# Approximate values from a learned model

ML-r2SCAN predicts that the a-ZrO$_2$/crystalline HfW interface (remark: a learned potential made the glass; this method failed a lab check) has an effective metal work function of 3.62 eV. ML-r2SCAN gives GeF$_2$ (germanium(II) fluoride) (C2/c) (remark: without LO-TO splitting) a highest Γ-point phonon frequency of 543 cm-1. ML-r2SCAN gives a solid solution of gallium in aluminum at a temperature of 750 K a free energy of grain boundary segregation of -0.24 eV. ML-r²SCAN+rVV10 gives KAgS (I41/a) a shear modulus G of 9.0 GPa.